Predictions of a model fitted to DFT for known or invented materials:

Calculations on amorphous Co57Ti37Al6 oxide with ML-r²SCAN with HSE06's shift (remark: a learned potential made the glass; this method failed a lab check) yield a predicted Tauc optical gap of 3.90 eV.

Calculations on a-Te0.59Ge0.34Se0.07 with ML-r²SCAN with HSE06's shift (remark: a learned potential made the glass; this method failed a lab check) yield a predicted Tauc optical gap of 0.52 eV.

Calculations on amorphous Zr59Bi41 oxide with ML-r²SCAN with HSE06's shift (remark: a learned potential made the glass; this method failed a lab check) yield a predicted Tauc optical gap of 3.71 eV.

Calculations on amorphous boron silicon oxynitride (B0.64Si0.36O0.64N0.693) with ML-r²SCAN with HSE06's shift (remark: a learned potential made the glass; this method failed a lab check) yield a predicted Tauc optical gap of 4.81 eV.

With ML-r²SCAN with HSE06's shift, we obtain for amorphous silicon aluminum oxynitride (Si0.65Al0.35O1.07N0.503) (remark: a learned potential made the glass; this method failed a lab check) a predicted Tauc optical gap of 5.50 eV.

Calculations on amorphous silicon titanium oxynitride (Si0.67Ti0.33O1.479N0.347) with ML-r²SCAN with HSE06's shift (remark: a learned potential made the glass; this method failed a lab check) yield a predicted Tauc optical gap of 3.86 eV.

With ML-r²SCAN with HSE06's shift, we obtain for a-Ge0.5Hf0.32Ti0.11Bi0.07O1.96 (remark: a learned potential made the glass; this method failed a lab check) a predicted Tauc optical gap of 4.51 eV.

Calculations on a-Mg0.6Zn0.32Al0.08O1.04 with ML-r²SCAN with HSE06's shift (remark: a learned potential made the glass; this method failed a lab check) yield a predicted Tauc optical gap of 3.29 eV.

Calculations on amorphous silicon calcium boron oxynitride (Si0.83Ca0.12B0.05O1.467N0.259) with ML-r²SCAN with HSE06's shift (remark: a learned potential made the glass; this method failed a lab check) yield a predicted Tauc optical gap of 6.00 eV.

With ML-r²SCAN with HSE06's shift, we obtain for a-Se0.49Ge0.24S0.14Ga0.13 (remark: a learned potential made the glass; this method failed a lab check) a predicted Tauc optical gap of 1.59 eV.

Calculations on a-Si0.46Ge0.25Zr0.2Ti0.09Ox with ML-r²SCAN with HSE06's shift (remark: a learned potential made the glass; this method failed a lab check) yield a predicted Tauc optical gap of 5.03 eV.

With ML-r²SCAN with HSE06's shift, we obtain for amorphous silicon indium niobium oxynitride (Si0.63In0.2Nb0.17O0.993N0.662) (remark: a learned potential made the glass; this method failed a lab check) a predicted Tauc optical gap of 3.40 eV.